Rough figures, taken from calculations and perturbed at random

A nearest-neighbor pair of a Zr atom occupying a La site and Si in place of one La atom in hexagonal La2O3 (space group P-3m1) was studied in approximate HSE06 (remark: the host may rearrange around Si_La–Zr_La(+3)), where its location of ε(+3/+2) above the valence band edge equals 0.52 eV.